Rough figures, taken from calculations and perturbed at random

The N–Zr complex (N(O)–Zr(Al)) in sapphire (Al₂O₃) was studied in approximate HSE06, where its transition level above valence band (+2/+1) equals 1.02 eV.